# Predictions of a model fitted to DFT (not simulated directly)

Mg2ZnO3 in Pba2, Co on Zn's site / ML-r2SCAN with HSE06 band edges (remark: further charges may be stable) / transition level above valence band (+1/0) 1.72 eV